Sn₂Ag₂ScY (space group P3m1, no. 156) / ML-r²SCAN / Debye-averaged speed of sound 2.77 km/s
Rh₄Mn₂Ta₃Pa₃ (space group P4/mmm, no. 123) / ML-r²SCAN / lowest plasmon excitation energy 14.1 eV
Nb₂CuSe₄ (space group P3m1, no. 156) / ML-r2SCAN+rVV10 / product of resistivity and mean free path 32.9 ×10⁻¹⁶ Ω m²
PdCu₃Sr (space group P2₁/m, no. 11) / ML-r²SCAN / formation energy per atom including spin-orbit coupling -0.16 eV per atom